Estimated by a model fitted to DFT

According to estimated HSE06, Si on B's site next to interstitial Mn in h-BN [P63/mmc] has a binding energy when E_F lies at the valence band's top of -1.67 eV.
According to ML-predicted HSE06, the nearest-neighbour pair of La substituting for In and the As-on-In substitution in zinc-blende InP [F-43m] has a binding energy evaluated at the conduction band's bottom of 0.34 eV.
At the ML-estimated HSE06 level, a single Sc atom replacing Zr as a nearest neighbour of an extra O atom between lattice sites in monoclinic ZrO2 [P21/c] shows a binding energy in the neutral charge state of 0.9 eV.
According to estimated HSE06, Zn on the Al sublattice in the first coordination shell of interstitial Cl in wurtzite AlN has a binding energy evaluated at mid-gap of 1.14 eV.
According to surrogate HSE06, a nearest-neighbor pair of a Cl_i interstitial and Y at a Zn site in wurtzite ZnO [P63mc] has an energy gain upon Y_Zn(+1) + Cl_i(+1) → Y_Zn–Cl_i(+2) of -0.36 eV.
At the estimated HSE06 level, a nearest-neighbor pair of a P_Sn substitution and Ca on the Sn site in tetragonal rutile SnO2 shows a reaction energy gain for Ca_Sn(+1) + P_Sn(+1) → Ca_Sn–P_Sn(+2) of 0.9 eV.
At the estimated HSE06 level, the Cl_C-C_i complex in diamond shows a binding energy, neutral complex from neutral partners of 6.18 eV.
According to ML-HSE06, the first-neighbour pair formed by Be at an interstitial site and As substituting for O in rutile GeO2 has a binding energy of the pair in charge state +7 of -2.25 eV.
According to ML-estimated HSE06, a complex of nitrogen in place of one silicon atom and a sodium atom at an interstitial site in diamond cubic Si has a fixed-charge binding energy (q = +1) of 0.31 eV.
According to ML-predicted HSE06, Fe on the Hf site next to Ta at a Hf site in monoclinic HfO2 [P21/c] has a binding energy (attraction positive) for Fe_Hf(-2) + Ta_Hf(-1) → Fe_Hf–Ta_Hf(-3) of -0.25 eV.
According to surrogate HSE06, Hf on Al's site next to Ta on Al's site in alpha-Al2O3 has a pair binding energy for a Fermi level at the conduction band's bottom of 1.66 eV.
At the estimated HSE06 level, Hf on La's site next to Se on O's site in hexagonal La2O3 shows a binding energy of the pair in charge state +5 of 0.51 eV.